Approximate values from a learned model for known or invented materials:

According to ML-r2SCAN+U, La₄VO₅ (lanthanum vanadium oxide) (I4/m, No. 87) has a formation energy per atom of -3.0 eV/atom.

According to ML-r2SCAN+rVV10, ordered Ba₁.₅Ca₀.₅LaTe₃ (C2/m, No. 12) has a formation energy per atom of -2.0 eV/atom.

At the ML-r2SCAN+U level, Ag₃Ru₂Sb(SO₄)₆ (P1, No. 1) shows a formation energy per atom of -1.3 eV/atom.

According to ML-r2SCANh, Eu₂MgO₃ (europium magnesium oxide) (Pca2₁, No. 29) has a formation energy per atom of -3.0 eV/atom.